{"formula": "interface of In0.25Al0.75As0.1875P0.8125 with aluminum arsenide grown on In0.375Al0.625As(001)", "xc": "ML-HSE06 + spin-orbit coupling", "remark": "this method failed a lab check", "hole barrier from the first layer into the second [eV]": -0.13}